Estimates for ideal, clean interfaces

1. HfW₂(100)/Be(0001) stack: estimated r2SCAN+rVV10 work of separation (WoS) 4.05 J m⁻²
2. RuO₂(100)/RbLuS₂(101̄4) stack: estimated r2SCAN+rVV10 (remark: this method failed a lab check: work of separation) work of separation (WoS) 1.17 J m⁻²
3. LaGa₂(0001)/AcH₂(111) stack: estimated r2SCAN+rVV10 work of separation (WoS) 2.15 J m⁻²
4. Sr₄P₂O(001)/ZnSiO₃(110) stack: estimated r2SCAN+rVV10 work of separation (WoS) 1.51 J m⁻²
5. Ti₃SiC₂(0001)/Sc₃InN(100) stack: estimated r2SCAN+rVV10 work of separation (WoS) 2.77 J m⁻²
6. R-3m PdCoO2(01-12) on Cmcm NiB(010): estimated r2SCAN+rVV10 work of separation (WoS) 1.96 J m⁻²
7. Y₂C(101̄4)/Zn₃Mo₂O₉(001) stack: estimated r2SCAN+rVV10 (remark: this method failed a lab check: work of separation) work of separation (WoS) 2.81 J m⁻²
8. CuSe₂(001)/RuO₂(110) stack: estimated r2SCAN+rVV10 work of separation (WoS) 1.34 J m⁻²
9. Fm-3m Cs2TeCl6(110) on I-42d ZnGeP2(110): estimated r2SCAN+rVV10 work of separation (WoS) 0.37 J m⁻²
10. CuTe(001)/YNiBi(100) stack: estimated r2SCAN+rVV10 (remark: this method failed a lab check: work of separation) work of separation (WoS) 0.94 J m⁻²
11. Nb₄O₅(100)/TiNiSn(110) stack: estimated r2SCAN+rVV10 (remark: this method failed a lab check: work of separation) work of separation (WoS) 3.02 J m⁻²
12. NiSi₂(111)/ScAlN₂(110) [wurtzite (10-10)] stack: estimated r2SCAN+rVV10 (remark: this method failed a lab check: work of separation) work of separation (WoS) 1.84 J m⁻²